Surrogate-model predictions

ML-r²SCAN+rVV10 run on Pmc21 AlGaN2(100) [wurtzite (11-20)] on Fdd2 Sr3P4(010) finished: work of separation = 0.94 J/m²
ML-r²SCAN+rVV10 run on Na (110)/AgBr (100) junction (remark: this method failed a lab check: work of separation) finished: work of separation = 1.3 J/m²